Learned estimates of DFT results for possibly hypothetical materials

We ran ML-r2SCAN+rVV10 with HSE06 band edges on the Nb3Sn(111)/As2O5(100) interface (remark: this method failed a lab check) and found that its n-type Schottky barrier is 0.0 eV.
We ran ML-r2SCAN+rVV10 with HSE06 band edges on the BaMoO3(100)/BaBiO3(001) interface (remark: this method failed a lab check) and found that its n-type Schottky barrier is -0.1 eV.
When Pm-3m MgAg(100) on Fm-3m SrO(100) is calculated with ML-r2SCAN+rVV10 with HSE06 band edges (remark: this method failed a lab check), the n-type Schottky barrier is 1.4 eV.
When the NdS(100)/InGaN2(100) [wurtzite (11-20)] interface is calculated with ML-r2SCAN+rVV10 with HSE06 band edges (remark: this method failed a lab check; 4f levels left out), the n-type Schottky barrier is -0.1 eV.
We ran ML-r2SCAN+rVV10 with HSE06 band edges on the RuAl(111)/MgSb2O6(001) interface (remark: this method failed a lab check) and found that its n-type Schottky barrier is 0.4 eV.
When the Cs(110)/BiNbO4(010) interface is calculated with ML-r2SCAN+rVV10 with HSE06 band edges (remark: this method failed a lab check), the n-type Schottky barrier is 0.7 eV.
We ran ML-r2SCAN+rVV10 with HSE06 band edges on the NiSb(10-11)/Ag2O(100) interface (remark: this method failed a lab check) and found that its n-type Schottky barrier is 0.1 eV.
We ran ML-r2SCAN+rVV10 with HSE06 band edges on the PtIn2(110)/ScAlN2(110) [wurtzite (10-10)] interface, fit 4 (remark: this method failed a lab check) and found that its n-type Schottky barrier is 2.2 eV.
When the Cu(111)/GaGeTe(0001) interface is calculated with ML-r2SCAN+rVV10 with HSE06 band edges (remark: this method failed a lab check), the n-type Schottky barrier is 0.2 eV.
We ran ML-r2SCAN+rVV10 with HSE06 band edges on the YPd3(110)/Lu2SiO5(11-1) interface (remark: this method failed a lab check) and found that its n-type Schottky barrier is 2.2 eV.
We ran ML-r2SCAN+rVV10 with HSE06 band edges on the VTc(110)/SrBi2Ta2O9(100) interface (remark: this method failed a lab check) and found that its n-type Schottky barrier is 0.8 eV.
We ran ML-r2SCAN+rVV10 with HSE06 band edges on the TmMg(110)/AgAlSe2(101) interface (remark: this method failed a lab check; 4f levels left out) and found that its n-type Schottky barrier is 0.4 eV.